# Neural-network predictions for materials that may not exist

Compound  Symmetry  Theory  ρ(300 K) [μΩ·cm]
TbCo9Si4  I4/mcm  ML-r2SCAN meta-GGA  68
Zr8S3P2  R-3m  ML-r2SCAN meta-GGA  105
CaPt  Cmcm  ML-PBEsol with spin–orbit coupling  23
Co2ZnSb  Fm-3m  ML-DFT (PBEsol)  12
CSn2O  Cmmm  ML-r2SCAN meta-GGA  16
NbFeB3  Cmcm  ML-r2SCAN meta-GGA  19
Ti3GeC2  P63/mmc  ML-r2SCAN meta-GGA  18
Ca3Ni2Si3  Cmcm  ML-DFT (PBEsol)  37
Ba9InAu2N3  Cmcm  ML-r2SCAN meta-GGA  188
Al3Ru  Pm-3n  ML-PBEsol with spin–orbit coupling  48
HfZr19Zn2C10  I4/mcm  ML-r2SCAN meta-GGA  88
Pt5CuZn3  I4mm  ML-DFT (PBEsol)  6